Machine-learning estimates, not calculations

estimated r2SCAN+rVV10 gives cubic InSb(111)A with a cubic YB₁₂(111) overlayer (remark: this method failed a lab check: work of separation) a work of separation of 1.74 J/m².
estimated r2SCAN+rVV10 predicts that Fd-3m ScNi2(111) on Pm-3m SrZrO3(110) (remark: this method failed a lab check: work of separation) has a work of separation of 1.98 J/m².
estimated r2SCAN+rVV10 predicts that Fm-3m ErAs(100) on P-6m2 MoC(10-10) has a work of separation of 2.32 J/m².
estimated r2SCAN+rVV10 gives cubic Pt(100) with a tetragonal NbAs(103) overlayer a work of separation of 3.55 J/m².
estimated r2SCAN+rVV10 gives cubic Cr(100) with a cubic Co₂MnAl(111) overlayer a work of separation of 4.38 J/m².
estimated r2SCAN+rVV10 predicts that Fm-3m Ir(110) on I4/mcm Fe2B(101) has a work of separation of 4.7 J/m².
estimated r2SCAN+rVV10 predicts that P21/c Ca3WO6(10-1) on Pnma YScO3(100) has a work of separation of 1.91 J/m².
estimated r2SCAN+rVV10 predicts that cubic PbTe(110) with a tetragonal ZnGeAs₂(110) overlayer has a work of separation of 0.55 J/m².